glassy Si₀.₈₈La₀.₁₂OxNy (N/(N+O) = 0.07)
functional: an ML model of a learned potential
density: 2.78 g/cm³

glassy Ga₁₇Ge₇Te₇₆
functional: an ML model of a learned potential
density: 5.39 g/cm³

glassy Si₀.₉₇Sc₀.₀₃O₁.₉₈₅
functional: an ML model of a learned potential
density: 2.21 g/cm³

glassy Si₀.₆₈La₀.₂₇Ti₀.₀₅O₁.₈₆₅
functional: an ML model of a learned potential
density: 3.42 g/cm³

glassy Ta₀.₆Si₀.₄OxNy (N/(N+O) = 0.1)
functional: an ML model of a learned potential
density: 5.17 g/cm³

amorphous Sb41S41As18
functional: an ML model of a learned potential
density: 4.47 g/cm³

amorphous Si61Mg28Sr11 oxynitride with 20% N
functional: an ML model of a learned potential
density: 2.90 g/cm³

glassy As₆₂Ge₁₂Sn₂₆
functional: an ML model of a learned potential
density: 5.07 g/cm³

glassy As₆Ge₃₀Te₆₄
functional: an ML model of a learned potential
density: 5.29 g/cm³

glassy Ge₁₉S₆Se₆₆Te₉
functional: an ML model of a learned potential
density: 4.05 g/cm³

glassy Al₀.₄₉Ta₀.₃₆Y₀.₀₉Si₀.₀₆O₁.₈₉
functional: an ML model of a learned potential
density: 5.12 g/cm³

glassy Si₀.₄₂La₀.₃₃Ti₀.₂₅O₁.₈₃₅
functional: an ML model of a learned potential
density: 4.23 g/cm³